{"compound": "Ge7 P15 Rb1", "space_group": "R3m, No. 160", "system": "temperature: 300", "method": "ML-r2SCAN+rVV10", "lattice contribution to the thermal conductivity at 300 K (directional average, single isotope per element, r2SCAN + BTE) [W/m-K]": 4.9}